{"formula": "amorphous Al2O3 covered by La3Os", "xc": "ML-r²SCAN", "remark": "a learned potential made the glass", "unrelaxed work of separation [J/m²]": 2.7}
{"formula": "non-crystalline Mg0.49Si0.23Ta0.17Al0.11O1.54", "xc": "an ML model of a learned potential", "density [g/cm³]": 4.0}
{"formula": "HfCaTiZn", "sg": "P4mm", "xc": "ML-r²SCAN", "shear modulus [GPa]": 36}
{"formula": "CaZrO3(010) [Pnma]/LaSF(001) [P4/nmm] junction", "xc": "ML-r2SCAN+rVV10 with HSE06 band edges", "valence offset (film less substrate) [eV]": -1.3}